A fitted model's guesses for possibly hypothetical materials (not simulated directly):

amorphous Ta59Si29Fe12 oxide
functional: ML-r²SCAN+rVV10
remark: a learned potential made the glass
volumetric mass density: 5.82 g/cm3

Ni0.21W0.15Nb0.05N0.59 glass
functional: ML-DFT-r2SCAN
remark: a learned potential made the glass
volumetric mass density: 7.60 g/cm3

Ti0.63Bi0.37O1.815 glass
functional: ML-r²SCAN+rVV10
remark: a learned potential made the glass
volumetric mass density: 6.10 g/cm3

amorphous As21Sb18Si24S37
functional: ML-r²SCAN+rVV10
remark: a learned potential made the glass
volumetric mass density: 3.35 g/cm3

Ga0.51Zn0.42Sn0.07O1.325 glass
functional: ML-r²SCAN+rVV10
remark: a learned potential made the glass
volumetric mass density: 5.47 g/cm3

amorphous Sb92Ta8 oxynitride with 5% N
functional: ML-r²SCAN+rVV10
remark: a learned potential made the glass
volumetric mass density: 5.97 g/cm3

P0.55In0.27Zn0.18O1.96 glass
functional: ML-r²SCAN+rVV10
remark: a learned potential made the glass
volumetric mass density: 3.98 g/cm3

Zn0.58Zr0.24Sc0.18O1.33 glass
functional: ML-r²SCAN+rVV10
remark: a learned potential made the glass
volumetric mass density: 5.22 g/cm3

Al0.57Hf0.31La0.12O1.655 glass
functional: ML-r²SCAN+rVV10
remark: a learned potential made the glass
volumetric mass density: 5.88 g/cm3

Sn0.57Zn0.29In0.14O1.64 glass
functional: ML-r²SCAN+rVV10
remark: a learned potential made the glass
volumetric mass density: 6.45 g/cm3

Ge0.06Sb0.25Te0.29Se0.4 glass
functional: ML-r²SCAN+rVV10
remark: a learned potential made the glass
volumetric mass density: 5.28 g/cm3

amorphous Al79Si21 oxide
functional: ML-r²SCAN+rVV10
remark: a learned potential made the glass
volumetric mass density: 2.99 g/cm3

Ta0.33Hf0.29Ti0.2Zr0.18O2.165 glass
functional: ML-r²SCAN+rVV10
remark: a learned potential made the glass
volumetric mass density: 7.20 g/cm3

amorphous Al64Si14Sr12Zr10 oxide
functional: ML-r²SCAN+rVV10
remark: a learned potential made the glass
volumetric mass density: 3.42 g/cm3

Al0.45Zn0.24In0.2Ga0.11O1.38 glass
functional: ML-r²SCAN+rVV10
remark: a learned potential made the glass
volumetric mass density: 4.70 g/cm3

amorphous Hf88B12
functional: ML-DFT-r2SCAN
remark: a learned potential made the glass
volumetric mass density: 13.22 g/cm3

glassy Pd0.72Zr0.28
functional: ML-DFT-r2SCAN
remark: a learned potential made the glass
volumetric mass density: 9.03 g/cm3

Si0.81Ta0.19O2.1 glass
functional: ML-r²SCAN+rVV10
remark: a learned potential made the glass
volumetric mass density: 3.25 g/cm3

B0.38Ge0.31Zr0.18Si0.13O1.81 glass
functional: ML-r²SCAN+rVV10
remark: a learned potential made the glass
volumetric mass density: 3.23 g/cm3

amorphous Ti54Hf33Si13 oxide
functional: ML-r²SCAN+rVV10
remark: a learned potential made the glass
volumetric mass density: 5.59 g/cm3

Nb0.18Se0.48S0.34 glass
functional: ML-r²SCAN+rVV10
remark: a learned potential made the glass
volumetric mass density: 3.83 g/cm3

Si0.61Ca0.2Al0.19O1.705 glass
functional: ML-r²SCAN+rVV10
remark: a learned potential made the glass
volumetric mass density: 2.56 g/cm3

amorphous Ti79Nb17Al4 oxide
functional: ML-r²SCAN+rVV10
remark: a learned potential made the glass
volumetric mass density: 4.06 g/cm3

amorphous Co67Au28B5
functional: ML-DFT-r2SCAN
remark: a learned potential made the glass
volumetric mass density: 11.81 g/cm3

As0.12Sb0.38Se0.5 glass
functional: ML-r²SCAN+rVV10
remark: a learned potential made the glass
volumetric mass density: 5.22 g/cm3

Zr0.6Hf0.29La0.1Ti0.01O1.95 glass
functional: ML-r²SCAN+rVV10
remark: a learned potential made the glass
volumetric mass density: 6.71 g/cm3

As0.18Te0.42Se0.4 glass
functional: ML-r²SCAN+rVV10
remark: a learned potential made the glass
volumetric mass density: 5.06 g/cm3

Sn0.13As0.4Te0.47 glass
functional: ML-r²SCAN+rVV10
remark: a learned potential made the glass
volumetric mass density: 5.54 g/cm3

silicon magnesium oxynitride glass (Mg/(Si+Mg) = 0.24, N/(N+O) = 0.16)
functional: ML-r²SCAN+rVV10
remark: a learned potential made the glass
volumetric mass density: 2.61 g/cm3

Mg0.1Si0.09Se0.81 glass
functional: ML-r²SCAN+rVV10
remark: a learned potential made the glass
volumetric mass density: 3.94 g/cm3

amorphous Te67Si16Zn11Bi6 oxide
functional: ML-r²SCAN+rVV10
remark: a learned potential made the glass
volumetric mass density: 5.33 g/cm3

Zr0.48Te0.28Hf0.17Y0.07O1.965 glass
functional: ML-r²SCAN+rVV10
remark: a learned potential made the glass
volumetric mass density: 6.02 g/cm3